Output of a DFT surrogate (not simulated directly).

When Ga₃₀Se₇S₆₃ glass (at.%) is calculated with ML-r2SCAN+D3 (remark: a learned potential made the glass), the predicted gap without tail states is 1.82 eV.
When (GeO₂)₀.₉₈₅(Y₂O₃)₀.₀₁₅ glass is calculated with ML-HSE (remark: a learned potential made the glass), the predicted gap with tail states is 4.79 eV.
When Ge₁₄Sb₃Se₁₆S₆₇ glass (at.%) is calculated with ML-r2SCAN+D3 (remark: a learned potential made the glass), the predicted gap without tail states is 2.16 eV.
We ran ML-r2SCAN+D3 on Ge₆Si₁₄Te₈₀ glass (at.%) (remark: a learned potential made the glass) and found that its predicted gap without tail states is 1.04 eV.